Crystal; Space group; System; Theory; Remark; Result
InxAl1−xAs (x = 0.75)/CdxMg1−xS (x = 0.25) heterojunction, strained to Zn0.4375Cd0.5625Se (001); -; -; ML-HSE06 + SOC; this method failed a lab check; CBM of Cd0.25Mg0.75S relative to In0.75Al0.25As 0.6 eV
Ba2GdBr7; P21/c; -; ML-r2SCAN+rVV10 and HSE06; -; total (electronic + ionic) dielectric constant 9
Immm CsS(010) on I-42d CuInSe2(101); -; -; ML-r2SCAN+rVV10 with HSE06 band edges; -; VBM of CsS relative to CuInSe2 -0.4 eV
Cmcm CaSO4(100) on F-43m InP(111)B; -; -; ML-r2SCAN+rVV10 with HSE06 band edges; -; VBM of CaSO4 relative to InP -3.9 eV
SrAgP; P63/mmc; -; ML-r2SCAN+rVV10; without LO-TO splitting; highest optical phonon frequency at Γ 242 1/cm
Ni2GeN; Pmmn; (010) surface; an ML model of the study of adsorption in HSE06+D4 (starting from r2SCAN's structures); -; ΔE_ads of O (HSE06-D4) 0.9 eV
potassium yttrium actinium sulfide K3YAc2S6; C2/m; Pt substitutional on Y, in the growth that favours it most; ML-r2SCAN+rVV10 with HSE06 band edges; further charges may be stable; midgap formation energy 1.6 eV
HfCrRuAl; F-43m; Cr vacancy, in the growth that favours it most; ML-r2SCAN with HSE06 band edges; further charges may be stable; midgap formation energy 0.9 eV